Learned estimates of DFT results for real and hypothetical materials (not simulated directly)

formula	symmetry	system	method	remark	result
SrSF	C2/m, No. 12	V(S) defect	ML-DD-RSH-CAM	further charges may be stable	donor level (+/0) above Ev 1.12 eV
Sc₂GePt	Cmcm, No. 63	(010) facet	ML-r2SCAN	-	electron work function 3.60 eV
amorphous Si86Sr14 oxynitride with 73% N	-	-	ML-r2SCAN+rVV10	a learned potential made the glass	energy of formation -1.60 eV atom⁻¹
sodium vanadium trioxide	R-3, No. 148	-	ML-r2SCAN	-	high-frequency dielectric constant ε∞ (r2SCAN) 4.57
Na5Al2Zn4Ag2Au9	Cmmm	-	ML-r2SCAN	-	bulk modulus B 68 GPa
SrHfO₃/SrₓPb₁₋ₓHfO₃ (x = 0.5) heterostructure (substrate: Ba₀.₅Ca₀.₅SnO₃(001))	-	-	an ML model of a dielectric-dependent hybrid+SOC	this method failed a lab check	VBM of SrHfO₃ relative to Sr₀.₅Pb₀.₅HfO₃ -1.21 eV
β-(InₓGa₁₋ₓ)₂O₃ (x = 0.25)/β-AlInₓGa₁₋ₓO₃ (x = 0.25) heterostructure (substrate: β-Al₀.₅Ga₁.₅O₃(001))	-	-	an ML model of a dielectric-dependent hybrid+SOC	this method failed a lab check	VBM of β-In₀.₅Ga₁.₅O₃ relative to β-AlIn₀.₂₅Ga₀.₇₅O₃ 0.31 eV
Ag₂Rh₃Ca₈	Cmmm, No. 65	(130) facet	ML-r2SCAN	-	electron work function 2.86 eV
P2₁2₁2₁ ZnO₂H₂ (101) deposited on I4₁/a SrMoO₄ (001)	-	-	ML-r2SCAN+rVV10	this method failed a lab check	work of separation (WoS) 0.92 J/m2
Bi₅AgTe₈	Cm, No. 8	at T = 300 K	ML-r2SCAN+rVV10	-	lattice thermal conductivity κ_pure of isotopically pure material 0.70 W/mK
InBa₂F₇	P2₁/c, No. 14	-	ML-r2SCAN	-	total (electronic + ionic) dielectric constant 9.6
Fm-3m Ag (110) contact on P4/nmm AcOCl (001)	-	-	ML-r2SCAN+rVV10 with HSE06 band edges	this method failed a lab check	Ec − EF at the interface 1.68 eV